formula	space group	method	optical permittivity ε_opt
Mg2Sn2TeS3	C2	ML-HSEsol	7.30
YScO3	Pnma	ML-HSE06, on the structure from r²SCAN+U	4.06
rhombohedral RbH2I3O9	R3c, No. 161	ML-r²SCAN	3.45
Ba4Sn3SiO12	Amm2	ML-r²SCAN	3.87